A fitted model's guesses for materials that may not exist (not calculations)

Task: estimate the ML-r2SCAN with HSE06's shift result for silicon yttrium aluminum oxynitride glass (Y/(Si+Y+Al) = 0.43, Al/(Si+Y+Al) = 0.04, N/(N+O) = 0.07) (remark: a learned potential made the glass; this method failed a lab check).
Answer: estimated optical band gap (Tauc) 5.6 eV

Q: What does ML-r2SCAN with HSE06's shift give for amorphous Zr17Hf8Se75 (remark: a learned potential made the glass; this method failed a lab check)?
A: The estimated optical band gap (Tauc) is 1.7 eV.

Q: What does ML-r2SCAN with HSE06's shift give for amorphous lithium silicon aluminum oxide (Li0.58Si0.33Al0.09O1.085) (remark: a learned potential made the glass; this method failed a lab check)?
A: The estimated optical band gap (Tauc) is 6.1 eV.

Task: estimate the ML-r2SCAN with HSE06's shift result for Ag0.38Ta0.14Se0.48 glass (remark: a learned potential made the glass; this method failed a lab check).
Answer: estimated optical band gap (Tauc) 1.6 eV

Q: What does ML-r2SCAN with HSE06's shift give for silicon yttrium aluminum oxynitride glass (Y/(Si+Y+Al) = 0.38, Al/(Si+Y+Al) = 0.16, N/(N+O) = 0.32) (remark: a learned potential made the glass; this method failed a lab check)?
A: The estimated optical band gap (Tauc) is 4.7 eV.

Q: What does ML-r2SCAN with HSE06's shift give for gallium hafnium scandium oxynitride glass (Hf/(Ga+Hf+Sc) = 0.24, Sc/(Ga+Hf+Sc) = 0.11, N/(N+O) = 0.48) (remark: a learned potential made the glass; this method failed a lab check)?
A: The estimated optical band gap (Tauc) is 3.2 eV.

Task: estimate the ML-r2SCAN with HSE06's shift result for Hf0.88Li0.12O1.82 glass (remark: a learned potential made the glass; this method failed a lab check).
Answer: estimated optical band gap (Tauc) 5.5 eV

Q: What does ML-r2SCAN with HSE06's shift give for As0.08Sb0.31Te0.61 glass (remark: a learned potential made the glass; this method failed a lab check)?
A: The estimated optical band gap (Tauc) is 0.6 eV.